Estimates, from a fitted model

For each compound: ML-estimated atomic volume Ω [Å³]; ML-estimated thermal conductivity [W/(m K)]; ML-estimated Debye temperature [K]
MnSe$_{2}$H$_{18}$C$_{4}$N$_{2}$O$_{9}$: 9.61 1.4 307
Ca$_{2}$P$_{4}$Ru$_{2}$H$_{2}$O$_{17}$: 11.37 2.8 479
SrIr4Se8 [C2/m]: 20.2 2.1 237
LaZn$_{0.6}$Sb$_{1.98}$As$_{0.02}$: 27.9 7.7 243
Ba4MnFe2Se6F4: 22.9 1.5 225
CuCdAs: 18.01 7.3 216
KCoCuF6: 13.64 2.1 302
Rb$_{3}$CdCl$_{5}$: 31.8 0.9 163
Eu$_{2}$MoS$_{3}$O$_{12}$: 13.44 2.5 321
Pr$_{2}$Fe$_{2}$Ag$_{2}$O$_{7}$ [P321]: 13.56 2.3 345
Ba2NdFe3O6 [P4/mmm]: 14.63 2.2 362
K$_{3}$Mo$_{3}$PH$_{4}$O$_{15}$: 13.87 1.3 294
MnFeSbO$_{6}$: 10.39 12 608
K$_{3}$Ta$_{5}$O$_{14}$: 14.20 2.7 382
CaRe$_{3}$I$_{4}$: 30.4 1.5 124
CsSmSiSe$_{4}$: 30.7 0.74 166
KLa$_{4}$GeO$_{8}$: 16.19 1.7 367
KCoNiF$_{6}$: 13.66 2.5 330
CsP$_{4}$F$_{13}$: 17.58 1.2 176
Sc$_{3}$Fe$_{2}$Ge$_{6}$: 16.41 4.6 357
K$_{7}$ScP$_{2}$CNO$_{8}$: 17.10 1.1 338
HgMoBr: 24.2 4.6 142
LaFe$_{2}$Au: 19.09 7.7 197
Rb$_{2}$SrV$_{2}$O$_{7}$: 17.63 1.5 279
K$_{2}$Sr$_{3}$P$_{6}$Co$_{2}$O$_{21}$: 13.36 2.1 427
Zn1.8Cu0.2IrTeO7: 11.24 3.7 379
Ga0.01Al0.99: 16.67 210 433
Ho$_{2}$Mn$_{3}$C$_{3}$Mo$_{4}$: 14.05 15 372
NiPH$_{5}$NO$_{4}$Br: 10.66 1.8 357
KGa$_{6}$F$_{6}$: 16.91 7.1 264
H$_{6}$Se$_{2}$PC$_{15}$OF$_{3}$: 12.54 2.8 231
Ag2Zr: 18.51 32 268